OP2 [P21/c]
functional: ML-r2SCAN
shear modulus: 21 GPa

FeTaO4 (iron tantalum oxide) [P21/c, monoclinic]
functional: ML-HSE06, on the structure from r2SCAN+U
ε_∞: 5.5

Ta3Si2Ge3Os8Au [Amm2], (122) surface
functional: ML-r2SCAN+rVV10
E_surf: 2.3 J/m^2

Ca2ScGaO5 (calcium scandium gallium oxide) [Ima2, orthorhombic], at a temperature of 300 K
functional: ML-r2SCAN+U
phonon thermal conductivity of the isotopically pure crystal: 4 W/m·K

Mo (100)/1L-ZrS3
functional: ML-r2SCAN+rVV10 with HSE06 band edges
remark: this method failed a lab check
Φ_Bn: 0.0 eV

RaSr2Se3 [P-3m1]
functional: ML-r2SCAN+rVV10
predicted band gap: 2.5 eV

Li2Se2 (lithium selenide) [R-3m, rhombohedral]
functional: ML-r2SCAN+rVV10
isotropic average of the lattice thermal conductivity tensor at 300 K without isotopic disorder (phonon Boltzmann equation, r2SCAN meta-GGA): 2.0 W/m·K

Sr31C41N12H16 glass (at.%, 2.382 g/cc)
functional: ML-r2SCAN+rVV10
remark: a learned potential made the glass
E: 78 GPa

RbLaCu3GeO7 [P-1, triclinic]
functional: ML-r2SCAN+rVV10
hole eff. mass: 2.9 mₑ

Gd2Zn6Sn9O27 (gadolinium zinc tin oxide) [I-4, tetragonal]
functional: ML-r2SCAN and HSE06
static k value: 14

Cu3NbS4 (110) contacted by PdAs2 (111)
functional: ML-r2SCAN+rVV10 with HSE06 band edges
remark: this method failed a lab check
Φ_Bn: 1.2 eV

Ge2Si6Se92 glass (at.%)
functional: ML-r2SCAN with HSE06's shift
remark: a learned potential made the glass; this method failed a lab check
predicted optical band gap E_g from the Tauc plot: 1.5 eV